{"formula": "Ba₅Mg₂B₄O₁₂F₂", "sg": "C2/c", "xc": "ML-r²SCAN", "optical permittivity ε_opt": 3.03}